Surrogate-model predictions

BaMoO$_3$(100) (Pm$\bar{3}$m)/palladium disulfide (001) (Pbca) junction / ML-estimated r²SCAN+rVV10 (remark: this method failed a lab check: work of separation) / work of separation 1.5 J/m²
Pna21 ZnGeN2(010) on P3121 GeO2(10-10) / ML-estimated r²SCAN+rVV10 / work of separation 2.9 J/m²
Cu$_3$Au(111)/rock salt-structured vanadium carbide (001) stack / ML-estimated r²SCAN+rVV10 (remark: this method has passed no lab check, and failed one on pairs that react) / work of separation 2.2 J/m²
Cmcm YSi(111) on F-43m ZnSe(110) / ML-estimated r²SCAN+rVV10 (remark: this method failed a lab check: work of separation) / work of separation 0.9 J/m²